| Crystal | Space group | Functional | Interband contribution to ε2 at 2 eV |
|---|---|---|---|
| Pt8Fe2V2Ti6Zr | P6/mmm, hexagonal | ML-DFT (r2SCAN) | 28.4 |